Output of a DFT surrogate for real and hypothetical materials.

At the ML-HSE06 + SOC level, the In0.625Al0.1875Ga0.1875As/GaAs0.0625P0.3125Sb0.625 heterojunction, strained to InP (001) (remark: this method failed a lab check) shows a valence band lineup (In0.625Al0.1875Ga0.1875As measured from GaAs0.0625P0.3125Sb0.625) of -0.48 eV.